Machine-learning estimates, not calculations

[surrogate DFT-HSE06] alpha-alumina, S_O-P_Al pair: binding energy (positive if they attract) (P_Al(+2) + S_O(0) → P_Al–S_O(+2)) = 0.88 eV
[estimated DFT-HSE06] rhombohedral lanthanum aluminate, Nb_La-K_La pair: binding energy (positive if they attract) (K_La(-2) + Nb_La(+2) → K_La–Nb_La(0)) = 0.84 eV